Surrogate-model predictions

{"formula": "Fm-3m Ir2P(111) on Fm-3m CdF2(111)", "xc": "ML-r2SCAN+rVV10", "remark": "this method failed a lab check: work of separation", "work of interfacial separation [J/m²]": 0.73}
{"formula": "TiSb₂ (112) with a TiIr₃ (110) overlayer", "xc": "ML-r2SCAN+rVV10", "work of interfacial separation [J/m²]": 3.92}
{"formula": "BaO (100) with a Pd₂₀Te₇ (011̄2) overlayer", "xc": "ML-r2SCAN+rVV10", "remark": "this method failed a lab check: work of separation", "work of interfacial separation [J/m²]": 0.93}
{"formula": "PdSe₂ (001) with a FeAs₂ (101) overlayer", "xc": "ML-r2SCAN+rVV10", "work of interfacial separation [J/m²]": 1.52}
{"formula": "TaTe₂ (201̄) with a TiTe₂ (0001) overlayer", "xc": "ML-r2SCAN+rVV10", "work of interfacial separation [J/m²]": 0.35}
{"formula": "AlGaAs₂ (112) [zincblende (110)] with a Sc₅Ge₃ (101̄0) overlayer", "xc": "ML-r2SCAN+rVV10", "remark": "this method failed a lab check: work of separation", "work of interfacial separation [J/m²]": 2.18}
{"formula": "Pmn21 Cu2CdGeS4(110) on P63mc ZnO(10-10)", "xc": "ML-r2SCAN+rVV10", "work of interfacial separation [J/m²]": 0.63}
{"formula": "InOF (011) with a HfH₂ (101) overlayer", "xc": "ML-r2SCAN+rVV10", "remark": "this method failed a lab check: work of separation", "work of interfacial separation [J/m²]": 1.71}
{"formula": "GeSb₂Te₄ (0001) with a Ti₅Si₃ (0001) overlayer", "xc": "ML-r2SCAN+rVV10", "remark": "this method failed a lab check: work of separation", "work of interfacial separation [J/m²]": 2.13}
{"formula": "R-3m PdCoO2(0001) on P41212 SiO2(100)", "xc": "ML-r2SCAN+rVV10", "remark": "this method failed a lab check: work of separation", "work of interfacial separation [J/m²]": 2.84}
{"formula": "KNdTe₂ (101̄1) with a Pd₇Se₄ (010) overlayer", "xc": "ML-r2SCAN+rVV10", "remark": "this method failed a lab check: work of separation", "work of interfacial separation [J/m²]": 1.06}
{"formula": "SrO (100) with a TiO₂ (100) (P4₂/mnm) overlayer", "xc": "ML-r2SCAN+rVV10", "work of interfacial separation [J/m²]": 0.5}
{"formula": "Mo (100) with a CoSi₂ (110) overlayer", "xc": "ML-r2SCAN+rVV10", "work of interfacial separation [J/m²]": 4.57}
{"formula": "Pm-3m FeRh(100) on Fm-3m Co(100)", "xc": "ML-r2SCAN+rVV10", "work of interfacial separation [J/m²]": 5.27}
{"formula": "CaZrO₃ (100) with a ZrIr₃ (110) overlayer", "xc": "ML-r2SCAN+rVV10", "remark": "this method failed a lab check: work of separation", "work of interfacial separation [J/m²]": 2.43}
{"formula": "Mn₂Au (001) with a SrTl (100) overlayer", "xc": "ML-r2SCAN+rVV10", "work of interfacial separation [J/m²]": 2.12}
{"formula": "Pm-3m TbZn(110) on I4/mmm Sr2TiO4(001)", "xc": "ML-r2SCAN+rVV10", "remark": "this method failed a lab check: work of separation", "work of interfacial separation [J/m²]": 1.22}
{"formula": "Pm-3m AuZn(110) on Pm-3m CuAu3(100)", "xc": "ML-r2SCAN+rVV10", "work of interfacial separation [J/m²]": 2.7}
{"formula": "Ag₂O₃ (010) with a CaS (100) overlayer", "xc": "ML-r2SCAN+rVV10", "work of interfacial separation [J/m²]": 1.85}
{"formula": "TlSbTe₂ (0001) with a LaCuO₂ (011̄2) overlayer", "xc": "ML-r2SCAN+rVV10", "work of interfacial separation [J/m²]": 0.34}
{"formula": "YScO₃ (110) with a TiH₂ (101) overlayer", "xc": "ML-r2SCAN+rVV10", "remark": "this method failed a lab check: work of separation", "work of interfacial separation [J/m²]": 1.35}
{"formula": "Fe₂O₃ (011̄2) with a ScB₁₂ (110) overlayer", "xc": "ML-r2SCAN+rVV10", "remark": "this method failed a lab check: work of separation", "work of interfacial separation [J/m²]": 2.59}
{"formula": "TiO (201) with a tetragonal YSi₂ (001) overlayer", "xc": "ML-r2SCAN+rVV10", "work of interfacial separation [J/m²]": 2.42}
{"formula": "Pnnm Pd2B(101) on Pm-3m Sr3SnO(110)", "xc": "ML-r2SCAN+rVV10", "work of interfacial separation [J/m²]": 1.85}
{"formula": "AgBr (100) with a Zr₃Al₃C₅ (0001) overlayer", "xc": "ML-r2SCAN+rVV10", "remark": "this method failed a lab check: work of separation", "work of interfacial separation [J/m²]": 1.73}
{"formula": "SnO₂ (100) with a ThGe (100) overlayer", "xc": "ML-r2SCAN+rVV10", "remark": "this method failed a lab check: work of separation", "work of interfacial separation [J/m²]": 1.86}
{"formula": "P4/mmm TiAl(001) on F-43m InSb(100)", "xc": "ML-r2SCAN+rVV10", "remark": "this method failed a lab check: work of separation", "work of interfacial separation [J/m²]": 3.16}
{"formula": "Cu (110) with a tetragonal MoO₂ (100) overlayer", "xc": "ML-r2SCAN+rVV10", "work of interfacial separation [J/m²]": 1.2}
{"formula": "LaMg (111) with a Co₂MnGa (110) overlayer", "xc": "ML-r2SCAN+rVV10", "work of interfacial separation [J/m²]": 2.59}
{"formula": "CsHgF₃ (100) with a ferroelectric orthorhombic ZrO₂ (100) overlayer", "xc": "ML-r2SCAN+rVV10", "work of interfacial separation [J/m²]": 1.4}
{"formula": "HoS (100) with a NdHg (110) overlayer", "xc": "ML-r2SCAN+rVV10", "work of interfacial separation [J/m²]": 1.32}
{"formula": "Ag₂SeO₄ (011) with a B₆P (101̄1) overlayer", "xc": "ML-r2SCAN+rVV10", "work of interfacial separation [J/m²]": 2.28}